About these data: all values are estimated by a machine-learned model of the named method and are neither calculated nor measured. Some random noise has been added.

What does ML-estimated r²SCAN+rVV10 give for the separation energy per unit area (after relaxation, impurity kept on the side that minimizes the energy) of the Ag(001)/Ta-terminated ε-TaN-type TaN(0001) junction incorporating H at a coverage of 0.40 ML (remark: this method has passed no lab check, and failed one on pairs that react)? 2.58 J m⁻².
In the ML-estimated r²SCAN description of the V(110)/LaInO3(100) stack with H at a dose of 6.4e14 cm^-2 between the layers (remark: not checked against measurements), the relaxed work of separation is about 2.29 J m⁻².
In the case of an extra Al atom between lattice sites located at the Si(111)/TiCr2 (relaxed from COD 1525361) boundary (remark: an idealized interface), the best-site segregation energy from ML-estimated r²SCAN is -2.2 eV.
With ML-estimated r²SCAN, the segregation energy (dopant energy at the best interface site minus that inside the semiconductor) for Mg on the Si sublattice at the interface of Cd on SiGe(110) (remark: an idealized interface) is -2.1 eV.
